Neural-network predictions for possibly hypothetical materials (not simulated directly):

When B4 In1 Li1 S7 Zn3 (Cc) is calculated with ML-r2SCAN, the electronic permittivity by r2SCAN is 6.50.
When Ba3Sc2SO9 (Pm) is calculated with ML-r2SCAN, the electronic permittivity is 3.99.
When S6 Te1 Ti1 Zn1 (P-31c) is calculated with ML-HSE06, the electronic permittivity is 11.2.
When Ba2 O17 Y10 (P-1) is calculated with ML-HSE06, the electronic permittivity is 3.61.
When Ba4 Mn1 O8 Ti1 (Cm) is calculated with ML-HSE06, the electronic permittivity is 4.54.
When Mg1 O6 W1 Zn2 (C2/c) is calculated with ML-r2SCAN+U and PBEsol+U, the electronic permittivity is 4.52.
When Ga1 Mo1 O6 V1 (P42nm) is calculated with ML-r2SCAN+U and HSE06, the electronic permittivity is 6.40.
When Fr2PtH4 (I4/mmm) is calculated with ML-HSE06, the electronic permittivity is 3.07.
When Al1 Au2 Bi2 K2 Po1 Rb2 (Pbcm) is calculated with ML-r2SCAN and r2SCAN+rVV10, the electronic permittivity is 8.1.
When cobalt tellurite (R-3) is calculated with ML-HSE06, on the structure from r2SCAN, the electronic permittivity is 4.06.
We ran ML-r2SCAN on Al1 Mg1 S4 Sc1 (P21) and found that its electronic permittivity is 5.30.
When Al2 O7 Pa1 (P21) is calculated with ML-r2SCAN+U and HSE06, the electronic permittivity is 3.68.
When CsRbH2 (P312) is calculated with ML-r2SCAN, the electronic permittivity by r2SCAN is 2.72.
When B12 Fr2 H12 (P-1) is calculated with ML-HSE06, the electronic permittivity is 2.61.
When Sr9Mn4Ni2O21 (P-43m) is calculated with ML-HSE06, the electronic permittivity is 4.62.
When Ca1 Cu3 F29 Mo5 (P21/m) is calculated with ML-HSE06, the electronic permittivity is 2.88.
When F14 Ga2 O2 Sn3 Sr3 (P21/m) is calculated with ML-r2SCAN, the electronic permittivity by r2SCAN is 2.81.
When As2 Be1 Ca2 (Cmc21) is calculated with ML-r2SCAN and r2SCAN+rVV10, the electronic permittivity is 8.5.
We ran ML-HSE06 on NH4AlGeO4 (P-6m2) and found that its electronic permittivity is 2.68.
When Ti2VO5 (P21/m) is calculated with ML-r2SCAN+U and HSE06, the electronic permittivity is 7.11.
When Lu1 O5 P1 Zn1 (Pnma) is calculated with ML-HSE06, the electronic permittivity is 2.99.
We ran ML-PBEsol+U on InAsS3 (C2/m) and found that its electronic permittivity is 7.95.
We ran ML-r2SCAN and HSE06 on As1 Ba4 O15 Sc6 (P-3m1) and found that its electronic permittivity is 4.36.
We ran ML-r2SCANh on K2NaAg3N6O18 (P-1) and found that its electronic permittivity is 2.54.
When O8 P2 W1 (C2/m) is calculated with ML-r2SCAN and r2SCAN+rVV10, the electronic permittivity is 3.49.
We ran ML-HSE06, on the structure from r2SCAN+U on Ag1 Fe1 O4 V1 (Pnma) and found that its electronic permittivity is 4.91.
When Be27 Po1 S26 (F-43m) is calculated with ML-r2SCAN, the electronic permittivity is 5.08.
When K3 O12 S3 Yb1 (Cc) is calculated with ML-r2SCAN, the electronic permittivity is 2.48.
When Ba2 In1 Mo1 Se8 Y1 (P-1) is calculated with ML-r2SCAN, the electronic permittivity by r2SCAN is 9.1.
We ran ML-HSE06, on the structure from r2SCAN+U+rVV10 on ordered Sr0.25Ca0.75Cu2O3 (P63cm) and found that its electronic permittivity is 4.68.
We ran ML-HSE06 on gadolinium orthogallate (P3m1) and found that its electronic permittivity is 3.97.
When ordered Ba0.5Ca0.5SiO3 (C2/m) is calculated with ML-r2SCANh, the electronic permittivity is 2.75.